ML estimates for known or invented materials:

Task: estimate the ML-r2SCAN+rVV10 result for monolayer MoSSe (Se side down) on ZrSiS.
Answer: unrelaxed work of separation 0.30 J/m²

Q: What does ML-r2SCAN+rVV10 give for Cmcm InVO4(010) on P42/mbc PdSe(001) (remark: this method failed a lab check)?
A: The work of separation is 0.63 J/m².

Q: What does ML-HSE06+SOC give for the interface of GaAs1−xSbx (x = 0.625) with AlAs1−xSbx (x = 0.625), coherently strained to (001)-oriented GaSb (remark: this method failed a lab check)?
A: The electron barrier from the first layer into the second is 0.58 eV.

Task: estimate the ML-r2SCAN meta-GGA result for AlHf3N5 in Cm, no. 8.
Answer: predicted band gap 1.48 eV

Q: What does ML-HSE06+SOC give for the interface of In0.4375Al0.5625As0.375P0.625 with InAs0.1875P0.5Sb0.3125, coherently strained to (001)-oriented GaAs (remark: this method failed a lab check)?
A: The hole barrier from the first layer into the second is -1.11 eV.

Q: What does ML-r2SCAN meta-GGA give for a (110)-oriented surface of Co8Ga in I4/mmm, no. 139?
A: The surface energy is 2.18 J/m².

Q: What does ML-r2SCAN+rVV10 give for amorphous In–As–Te–Se (4 at.% In, 22 at.% As, 9 at.% Te and 65 at.% Se) (remark: a learned potential made the glass)?
A: The density is 4.64 g/cm³.

Q: What does ML-r2SCAN meta-GGA give for YMgAl in P-62m?
A: The plasma frequency is 1.68 eV.

Task: estimate the ML-r2SCAN+rVV10 with HSE06 band edges result for GeF2 (100) [P212121]/PbTe (100) [Fm-3m].
Answer: valence offset (film less substrate) -2.38 eV

Task: estimate the ML-r2SCAN+rVV10 result for Na3Rb3MgBr8 in P21.
Answer: hole mass 5.4 m_e

Task: estimate the ML-r2SCAN meta-GGA result for amorphous TaMgSiOx (Ta:Mg:Si = 46:27:27) (remark: a learned potential made the glass).
Answer: formation energy -2.96 eV/atom

Q: What does an ML model of an optimally tuned hybrid with spin-orbit coupling give for BiB15Se16 in Cm, no. 8?
A: The predicted band gap is 1.89 eV.

Task: estimate the ML-r2SCAN meta-GGA result for amorphous HfSrMgOx (Hf:Sr:Mg = 57:23:20) (remark: a learned potential made the glass).
Answer: static dielectric constant 15.8

Q: What does ML-r2SCAN meta-GGA give for the (100) surface of Cu3Bi in Pmmn?
A: The surface energy is 0.48 J/m².

Task: estimate the ML-HSE06 hybrid DFT result for Mn3Co4Sb in I4/mmm, no. 139.
Answer: energy of formation -0.18 eV per atom

Task: estimate the ML-r2SCAN+rVV10 result for amorphous TeS (atomic ratio Te:S = 25:75) (remark: a learned potential made the glass).
Answer: formation energy 0.13 eV/atom

Q: What does ML-r2SCAN with HSE06 band edges give for holmium substituting for silver in rhombohedral AgNO3 in R3c (remark: further charges may be stable; 4f levels left out)?
A: The transition level above valence band (+1/0) is 2.53 eV.

Task: estimate the ML-r2SCAN meta-GGA result for Ca2Pd2Ti4P in I4/mmm, no. 139.
Answer: plasma frequency 2.43 eV

Q: What does ML-r2SCAN meta-GGA give for a (100)-oriented surface of BiS2 in C2/c, no. 15 (from the bulk band edges)?
A: The ionization potential is 5.42 eV.

Q: What does ML-r2SCAN+rVV10 give for amorphous Ge–Te–S (19 at.% Ge, 36 at.% Te and 45 at.% S) (remark: a learned potential made the glass)?
A: The density is 3.98 g/cm³.

Task: estimate the ML-r2SCAN meta-GGA result for the (10-14) surface of CuNbO3 in R-3.
Answer: ionization potential 5.46 eV

Q: What does ML-r2SCAN meta-GGA give for the (11-20) surface of Ni4PtO6 in R-3c (from the bulk band edges)?
A: The ionization potential is 5.41 eV.

Task: estimate the ML-r2SCAN+U result for a neutral V vacancy in VGeO(SO4)2 in P4/ncc (V-rich).
Answer: defect formation energy 9.36 eV

Q: What does ML-r2SCAN meta-GGA give for a (101)-oriented surface of C15H21N2P in P-1, no. 2?
A: The surface energy is 0.03 J/m².

Task: estimate the ML-r2SCAN with HSE06 band edges result for a film of Rh3Se8 on AlSb (001) (remark: this method failed a lab check).
Answer: electron barrier 0.98 eV

Q: What does ML-r2SCAN meta-GGA give for BaNiIn2 in Pm?
A: The resistivity at 300 K is 39.8 μΩ cm.

Q: What does ML-r2SCAN meta-GGA give for AgMo on amorphous HfO2 (remark: a learned potential made the glass; this method failed a lab check)?
A: The effective work function is 3.86 eV.

Q: What does ML-r2SCAN+rVV10 with HSE06 band edges give for the Al (111) [Fm-3m]/SiO2 (10-10) [P3221] contact (remark: this method failed a lab check)?
A: The electron barrier is 3.09 eV.

Q: What does ML-HSE06 hybrid DFT give for N substituting for La (N_La) in LaZrF7 in P21, no. 4 (remark: further charges may be stable)?
A: The transition level above valence band (0/-1) is 4.70 eV.

Task: estimate the ML-r2SCAN+rVV10 with HSE06 band edges result for the Al (111) [Fm-3m]/GeAsSe (001) [Pnna] contact (remark: this method failed a lab check).
Answer: electron barrier 0.87 eV

Task: estimate the ML-r2SCAN meta-GGA result for Hf2Mn3In5Pt5Rh5 in I-43m, no. 217.
Answer: bulk modulus 173 GPa

Task: estimate the ML-r2SCAN+rVV10 result for Tl (0001) in contact with β-gallia-structured Ga2O3 (010) (remark: this method failed a lab check).
Answer: work of separation 0.96 J/m²